Machine-learning estimates, not calculations

With ML-predicted DFT-HSE06, we obtain for the complex formed by Nb substituting for Si and Sc substituting for Si (Nb_Si–Sc_Si) in 4H-SiC [P63mc] (remark: shallow levels aren't counted) a donor level (0/+) below Ec of 3.11 eV.

With ML-DFT-HSE06, we obtain for the complex formed by La substituting for Al and Mo substituting for Al (La_Al–Mo_Al) in alpha-Al2O3 [R-3c] (remark: shallow levels aren't counted) a triple acceptor level (3−/2−) above Ev of 7.99 eV.